Machine-learning estimates, not calculations

crystal  method  remark  work of separation [J/m²]
Fm-3m Rb2S(111) on R-3 ZnPdF6(01-12)  ML-estimated r2SCAN+rVV10  -  1.2
film of YScO3(110) on orthorhombic BiVO4(010)  ML-estimated r2SCAN+rVV10  -  1.6
film of Hf(10-10) on AlN(11-20)  ML-estimated r2SCAN+rVV10  this method failed a lab check: work of separation  2.6
film of Ni2Si(001) on HfC(100)  ML-estimated r2SCAN+rVV10  -  2.7
film of rhombohedral Ga2O3(01-12) on WS2(0001)  ML-estimated r2SCAN+rVV10  -  0.4
P21/m TaSe3(001) on P2/c YTaO4(001)  ML-estimated r2SCAN+rVV10  this method failed a lab check: work of separation  0.3
film of NaRhO2(10-14) on AlNbO4(110)  ML-estimated r2SCAN+rVV10  -  1.3
film of PtS2(0001) on SrZn2P2(0001)  ML-estimated r2SCAN+rVV10  -  0.5